Learned estimates of DFT results for possibly hypothetical materials (not calculations).

* amorphous Y0.59Ga0.34Sc0.07O0.8N0.47: an ML model of a learned potential density 4.8 g/cm³
* amorphous Si66Ge18Sb16: an ML model of a learned potential density 4.3 g/cm³
* amorphous Si64Mg36 oxide: an ML model of a learned potential density 2.5 g/cm³
* amorphous S66Ge34: an ML model of a learned potential density 2.5 g/cm³
* amorphous Ti70Ta25Si5 oxide: an ML model of a learned potential density 5.0 g/cm³
* amorphous Si0.69Sc0.31O1.14N0.47: an ML model of a learned potential density 2.9 g/cm³
* amorphous SiO2-Sc2O3-Al2O3 (molar ratio 79.5:13.9:6.6): an ML model of a learned potential density 2.5 g/cm³
* amorphous As20Ga58Te22: an ML model of a learned potential density 5.0 g/cm³
* amorphous Ga0.73Y0.27O1.09N0.27: an ML model of a learned potential density 4.6 g/cm³
* amorphous Si0.56La0.28Sr0.16O1.5N0.13: an ML model of a learned potential density 4.0 g/cm³
* amorphous Se72Ge22Ga6: an ML model of a learned potential density 4.0 g/cm³
* amorphous Ge26S53Ga21: an ML model of a learned potential density 3.5 g/cm³
* amorphous Se62S18Si11Ge9: an ML model of a learned potential density 3.3 g/cm³
* amorphous Se48As46Ga6: an ML model of a learned potential density 4.4 g/cm³
* amorphous Y50Al32Si18 oxide: an ML model of a learned potential density 4.1 g/cm³
* amorphous Ge30Sb6Te64: an ML model of a learned potential density 5.5 g/cm³
* amorphous SiO2-Al2O3-Y2O3-Ta2O5 (molar ratio 70.1:18.8:5.8:5.2): an ML model of a learned potential density 3.0 g/cm³
* amorphous Si0.49La0.33Ti0.18O1.67N0.11: an ML model of a learned potential density 4.1 g/cm³
* amorphous Se78As13Ge6Ga3: an ML model of a learned potential density 4.2 g/cm³
* amorphous Sb75Y25 oxide: an ML model of a learned potential density 4.6 g/cm³
* amorphous Te54Se19Sb14As13: an ML model of a learned potential density 5.5 g/cm³
* amorphous Se63Ge16Si12Sb9: an ML model of a learned potential density 4.0 g/cm³
* amorphous Te54Sb34As12: an ML model of a learned potential density 5.9 g/cm³
* amorphous La2O3-Al2O3-SiO2 (molar ratio 57.3:24.5:18.2): an ML model of a learned potential density 5.2 g/cm³
* Si$_{13.5}$Ta$_{13.5}$Al$_{4.9}$Y$_{2.8}$O$_{50.9}$N$_{14.4}$ glass: an ML model of a learned potential density 5.0 g/cm³
* amorphous As77Ge10Al7Se6: an ML model of a learned potential density 4.5 g/cm³
* amorphous S51Ge26As23: an ML model of a learned potential density 3.2 g/cm³
* amorphous S83Se17: an ML model of a learned potential density 2.4 g/cm³
* amorphous Ge27Si21Ga19S33: an ML model of a learned potential density 3.6 g/cm³
* amorphous Si76Ti13Al11 oxide: an ML model of a learned potential density 2.3 g/cm³
* amorphous Sr0.44Si0.43Ta0.13O1.22N0.27: an ML model of a learned potential density 4.3 g/cm³
* amorphous Sc91Mg9 oxide: an ML model of a learned potential density 3.8 g/cm³